{"compound": "rubidium copper vanadium sulfide RbCu2VS4", "space_group": "Ama2", "method": "ML-r2SCAN", "direction-averaged phonon thermal conductivity of the isotopically pure crystal at room temperature from the Boltzmann transport equation with r2SCAN [W/m-K]": 0.79}
{"compound": "Ba2FGe2InO9Te", "space_group": "P-1", "system": "temperature: 300", "method": "ML-r2SCAN", "direction-averaged phonon thermal conductivity of the isotopically pure crystal at room temperature from the Boltzmann transport equation with r2SCAN [W/m-K]": 1.54}
{"compound": "Ba3Sr3Mg2S8", "space_group": "Pm", "method": "ML-r2SCAN+rVV10", "direction-averaged phonon thermal conductivity of the isotopically pure crystal at room temperature from the Boltzmann transport equation with r2SCAN [W/m-K]": 2.24}
{"compound": "rubidium gallium sulfide RbGa2S3", "space_group": "R-3m", "system": "at 300 K", "method": "ML-r2SCAN", "isotopically pure lattice thermal conductivity [W/m-K]": 1.72}
{"compound": "yttrium molybdenum palladium oxide Y2MoPdO7", "space_group": "P212121", "system": "at 300 K", "method": "ML-r2SCAN", "isotopically pure lattice thermal conductivity [W/m-K]": 2.54}
{"compound": "Ge3S12Sm4", "space_group": "R3c", "system": "at 300 K", "method": "ML-r2SCAN", "isotopically pure lattice thermal conductivity [W/m-K]": 0.49}
{"compound": "Ba2FGdO3", "space_group": "P4/nmm", "system": "at 300 K", "method": "ML-r2SCAN", "isotopically pure lattice thermal conductivity [W/m-K]": 1.81}
{"compound": "Ca4LaBiTa2S12", "space_group": "P1", "system": "temperature: 300", "method": "ML-r2SCAN", "direction-averaged phonon thermal conductivity of the isotopically pure crystal at room temperature from the Boltzmann transport equation with r2SCAN [W/m-K]": 1.01}